Machine-learning estimates, not calculations

| Crystal | Space group | Case | Functional | Result |
|---|---|---|---|---|
| HfO2 | Pca21 | P migration by the vacancy mechanism, polar orthorhombic, on Hf's site, paired with a vacancy of Hf, charge -3 | estimated r2SCAN | energy barrier for diffusion (excluding formation) 3.39 eV |
| MoS2 | - | Ta atom at an interstitial site, q = +3, bulk 2H | ML-predicted r2SCAN | migration barrier 1.46 eV |
| wurtzite ZnO | - | Ag_Zn substitutional defect paired with a single Sb atom replacing Zn at nearest-neighbour distance | ML-estimated HSE06 | complex binding energy, Ag_Zn(-1) + Sb_Zn(+3) → Ag_Zn–Sb_Zn(+2) 1.48 eV |
| SiO2 | P3221 | Fe migration by the interstitial mechanism, α-quartz, charge 0 | estimated r2SCAN | long-range migration barrier 0.38 eV |